Surrogate-model predictions

When the Ag_Si-Ga_Si pair in diamond cubic Si (space group Fd-3m) is calculated with ML-estimated HSE06, the binding energy (positive if they attract) (Ag_Si(0) + Ga_Si(-1) → Ag_Si–Ga_Si(-1)) is 0.67 eV.
We ran surrogate HSE06 on La on Si's site next to interstitial Be in β-Si3N4 and found that its energy gain upon La_Si(-1) + Be_i(+2) → La_Si–Be_i(+1) is 2.31 eV.
We ran ML-predicted HSE06 on the nearest-neighbour configuration of one Nb atom in place of a host Ga atom and substitutional Zn on the Ga site in hexagonal GaN and found that its equilibrium binding energy at the valence band's top is 0.76 eV.
We ran surrogate HSE06 on the La_Zr-Fe_i pair in monoclinic ZrO2 (space group P21/c) (remark: shallow levels aren't counted) and found that its +1/0 level relative to the VBM is 2.48 eV.